Machine-learning estimates, not calculations

R-3m Bi4Se3(0001) on Pnnm Bi2O2S(110) / ML-r²SCAN+rVV10 (remark: this method failed a lab check: work of separation) / W_sep: 0.32 J/m²
hexagonal Hf2S (0001)/monoclinic ScAl3N4 (010) [wurtzite (11-20)] stack / ML-r²SCAN+rVV10 (remark: this method failed a lab check: work of separation) / W_sep: 2.78 J/m²
tetragonal Co2B (101)/CrSi2-type NbGe2 (10-10) stack / ML-r²SCAN+rVV10 / W_sep: 3.85 J/m²
cubic InAs (110)/rhombohedral Ba2PCl (10-14) stack / ML-r²SCAN+rVV10 / W_sep: 0.61 J/m²
P63/mmc Cd(0001) on Pnma CaTiO3(010) / ML-r²SCAN+rVV10 (remark: this method failed a lab check: work of separation) / W_sep: 0.59 J/m²
cubic YMg (100)/tetragonal TiGa3 (101) stack / ML-r²SCAN+rVV10 / W_sep: 2.81 J/m²
cubic Fe4N (110)/orthorhombic CsO (011) stack / ML-r²SCAN+rVV10 (remark: this method failed a lab check: work of separation) / W_sep: 0.45 J/m²
Pd (001) on an anti-CdI2-type Nb2C (01−12) substrate / ML-r²SCAN+rVV10 (remark: this method has passed no lab check, and failed one on pairs that react) / W_sep: 4.17 J/m²
tetragonal SnO2 (100)/palmierite-type Ba3V2O8 (01-12) stack / ML-r²SCAN+rVV10 / W_sep: 1.05 J/m²
cubic TaC (100)/half-Heusler TmNiSb (110) stack / ML-r²SCAN+rVV10 (remark: this method failed a lab check: work of separation) / W_sep: 1.94 J/m²
Pm-3m ScRh3(110) on Pnma Sb2S3(101) / ML-r²SCAN+rVV10 (remark: this method failed a lab check: work of separation) / W_sep: 2.53 J/m²
rhombohedral PdCoO2 (0001)/tetragonal BaHI (001) stack / ML-r²SCAN+rVV10 (remark: this method failed a lab check: work of separation) / W_sep: 1.22 J/m²